Estimates, from a fitted model

For each compound: ML-estimated band gap [electron volts]; ML-estimated volume per atom [Å³]
Yb2HgSe4, 1.4 27
K₂Li₂Au₂H₆O₃F₁₀, 3.4 12.1
Tl2HgGeS4, 2.1 25
MgSnAs₂, 1.1 27
Al₂Zn₀.₁₂Cd₀.₈₈Se₄, 3.1 25
BiAgOTe, 0.54 21
CsSrCO3Cl, 6.2 19.9
Cd₃As₁.₈P₀.₂, 0.17 25
RbAs₃PbSe₆, 1.3 28
CsIn(TeSe₃)₂, 1.6 32
CrPb6FO7, 2.1 18.0
InHg4As3.44Br2.56, 1.6 27
S₀.₂Se₀.₈, 2.0 27
Ga₁.₈Cu₀.₁₆S₂.₈₄, 2.6 21
Zn0.94Ga0.06P0.05Se0.95, 2.4 23
Zn₁.₉Co₀.₁O, 2.0 13.2
Cs₂CrP₂S₆, 1.8 28
Zn₀.₀₉Hg₀.₉₁S, 1.3 24
CuClO₃, 3.3 14.1
CdAg₂Te₄Si, 1.4 30
InPSe₃S, 2.5 26
CdLi₂Te₂, 2.2 26
Mn0.91Nb0.09O, 3.0 11.3
Na₂CrO₃.₉₂S₀.₀₈, 2.4 13.9
Mg₂GaAgS₄ (No. 121), 3.2 22
Cs₁.₈K₀.₂ZnGe₃Se₈, 2.3 30
Sb₀.₆₃Bi₀.₃₇SI, 1.7 30
MgTeI, 2.3 34
Bi₁.₈As₀.₂YO₄Cl, 2.5 16.3
RbLaZn₂Br₂O₃ (No. 155), 5.2 24
Sb₂S₀.₀₄Se₂.₉₆, 1.2 27
Pb0.36Ge0.64Se (Fm-3m), 0.47 25